{"compound": "AlCo3Ga4Nb3Ni8", "space_group": "P-3m1, no. 164", "method": "ML-DFT-r2SCAN", "states at the Fermi level [per eV per atom]": 0.549}